Surrogate-model predictions

Within ML-estimated r²SCAN+rVV10, P63/mmc RhTe(10-10) on P-3m1 CaMg2Sb2(0001) (remark: this method failed a lab check: work of separation) is found to have a W_sep of 0.58 J m⁻².
Ibam Ti6Ge5(110) on I4/mmm TiH2(101) was studied in ML-estimated r²SCAN+rVV10, where its W_sep equals 2.53 J m⁻².
Within ML-estimated r²SCAN+rVV10, P6₃/mmc InSe (0001) covered by Pm3̄n Mo₃Ge (111) (remark: this method failed a lab check: work of separation) is found to have a W_sep of 1.93 J m⁻².
Fm-3m Rh(100) on Pnma Ni2Si(001) was studied in ML-estimated r²SCAN+rVV10, where its W_sep equals 4.83 J m⁻².
Within ML-estimated r²SCAN+rVV10, Fd3̄m LaNi₂ (100) covered by P6₂22 NbGe₂ (101̄1) is found to have a W_sep of 2.97 J m⁻².
P2/c YTaO₄ (111̄) covered by Im3̄m Fe (110) was studied in ML-estimated r²SCAN+rVV10 (remark: this method failed a lab check: work of separation), where its W_sep equals 1.38 J m⁻².
Within ML-estimated r²SCAN+rVV10, F4̄3m BeS (100) covered by Pm3̄n V₃Sb (100) (remark: this method failed a lab check: work of separation) is found to have a W_sep of 2.47 J m⁻².
Within ML-estimated r²SCAN+rVV10, P4₂/mnm MoO₂ (100) covered by C2/m NbSb₂ (201̄) is found to have a W_sep of 0.68 J m⁻².
R3̄m RbDyS₂ (0001) covered by P6̄m2 MoC (101̄0) was studied in ML-estimated r²SCAN+rVV10 (remark: this method failed a lab check: work of separation), where its W_sep equals 0.4 J m⁻².
Pm3̄m LaB₆ (111) covered by Pm3̄n V₃Sn (100) was studied in ML-estimated r²SCAN+rVV10, where its W_sep equals 2.65 J m⁻².
Fm-3m Co(111) on I4/mmm La2BiO2(103) was studied in ML-estimated r²SCAN+rVV10, where its W_sep equals 1.74 J m⁻².
Within ML-estimated r²SCAN+rVV10, Pm3̄m CsCl (100) covered by Pm3̄m LuMg (100) (remark: this method failed a lab check: work of separation) is found to have a W_sep of 0.64 J m⁻².
Within ML-estimated r²SCAN+rVV10, Pnma Ni₂Si (100) covered by Pnma NiGe (001) is found to have a W_sep of 2.94 J m⁻².
Within ML-estimated r²SCAN+rVV10, Pm3̄m ZrIr₃ (111) covered by Fm3̄m Pt (111) is found to have a W_sep of 5.21 J m⁻².
Within ML-estimated r²SCAN+rVV10, Pm3̄m ScAl₃ (100) covered by P6₃/mmc Ho (0001) is found to have a W_sep of 2.72 J m⁻².
P-3m1 Rb2PtC2(10-10) on P63/mmc LiO(0001) was studied in ML-estimated r²SCAN+rVV10, where its W_sep equals 1.15 J m⁻².
P6/mmm ThIr₅ (0001) covered by Pmmn Cu₃Sn (100) was studied in ML-estimated r²SCAN+rVV10, where its W_sep equals 3.89 J m⁻².
Within ML-estimated r²SCAN+rVV10, Imma BaPbO₃ (001) covered by P2₁/c HfO₂ (101̄) is found to have a W_sep of 2.07 J m⁻².
Within ML-estimated r²SCAN+rVV10, Sn (100)/Sn-ended SrSnO₃ (010) (remark: this method failed a lab check: a work of adhesion's change between two substrates) is found to have a W_sep of 1.09 J m⁻².
P6₃/mmc TiSe (101̄0) covered by P6₃/mmc Re (0001) was studied in ML-estimated r²SCAN+rVV10, where its W_sep equals 2.83 J m⁻².
Within ML-estimated r²SCAN+rVV10, F4̄3m HfPdSn (100) covered by Pbcn FeAl₃Si₂ (001) (remark: this method failed a lab check: work of separation) is found to have a W_sep of 2.96 J m⁻².
P6₃/mmc Nd (0001) covered by I4/mcm Cr₅B₃ (112) was studied in ML-estimated r²SCAN+rVV10, where its W_sep equals 3.55 J m⁻².
Within ML-estimated r²SCAN+rVV10, Cc Cu2SiSe3(010) on Pnma Ca2GeO4(010) is found to have a W_sep of 1.09 J m⁻².
Within ML-estimated r²SCAN+rVV10, I4₁/amd ScVO₄ (101) covered by Fd3̄m C (111) is found to have a W_sep of 1.66 J m⁻².